Estimates, from a fitted model

For each compound: ML-estimated elastic constant C11 [GPa]; ML-estimated atomic volume [Å³ per atom]; ML-estimated thermal conductivity [W/(m K)]; ML-estimated heat of formation [eV/atom]
SrTaAl 110, 25.5, 7.9, -0.11
Mn0.5Fe0.5 190, 11.99, 28.2, -0.03
BaMg0.22Nb0.78S3 100, 24.1, 0.61, -1.7
Hf4SiGe3 250, 17.79, 11.3, -0.79
MgPdO3 330, 10.26, 10.4, -1.5
TiFeHg 170, 15.96, 11.2, -0.16
Mo0.75Au0.25 430, 15.92, 19.9, 0.08
SnPd2.97Rh0.03 (Pm-3m) 220, 15.64, 7.2, -0.53
Co0.04Ru0.96 531, 13.54, 75, 0.03
ZrBe22 320, 8.83, 63, -0.14
TeS 24, 27.7, 1.91, 0.00
Nb0.9Cr0.1 (Im-3m, cubic) 250, 17.52, 28.9, 0.00
AlAsP2 150, 18.63, 5.2, -0.34
Tl3SbSe3 31, 29.5, 0.318, -0.35
SrCd3AgF9 130, 14.12, 1.07, -2.6
Mn2.42C0.01Fe0.47Ca0.12Al1.98Si3O12 300, 9.83, 4.18, -2.9